Machine-learning estimates, not calculations

| Crystal | Symmetry | System | Method | Remark | Result |
|---|---|---|---|---|---|
| C | Fd-3m | Be atom at an interstitial site paired with a N interstitial | surrogate HSE06 | shallow levels aren't counted | position of the +1/0 level above the VBM 1.91 eV |
| monoclinic ZrO2 | - | one Ca atom in place of a host Zr atom immediately neighbouring an empty Zr lattice site | ML-predicted HSE06 | shallow levels aren't counted | (-4/-6) level measured from the valence band maximum 2.67 eV |
| molybdenite (MoS2) | P63/mmc | Sb on Mo's site next to interstitial F | ML-predicted HSE06 | shallow levels aren't counted | transition level above valence band (-1/-2) 0.3 eV |
| 4H-SiC | P63mc | one Ge atom in place of a host C atom and a single P atom replacing C on neighbouring sites | ML-predicted HSE06 | shallow levels aren't counted | ε(+2/+1) − E_V 0.09 eV |
| α-Al2O3 | - | vacancy of Al next to interstitial O | ML-estimated HSE06 | - | binding energy (positive if they attract) (v_Al(+1) + O_i(+1) → v_Al–O_i(+2)) 2.2 eV |
| silicon | - | O_Si substitution paired with a Na atom at an interstitial site | estimated HSE06 | - | pair binding energy at total charge +1 0.9 eV |
| monoclinic HfO2 | P21/c | complex of Sc replacing a Hf atom and a Si_Hf substitution | estimated HSE06 | - | stabilization energy of the pair in Sc_Hf(0) + Si_Hf(+1) → Sc_Hf–Si_Hf(+1) 0.48 eV |
| rutile SnO2 | - | Sc_Sn-Se_O complex | estimated HSE06 | - | binding energy (attraction positive) for Sc_Sn(0) + Se_O(+4) → Sc_Sn–Se_O(+4) 2.3 eV |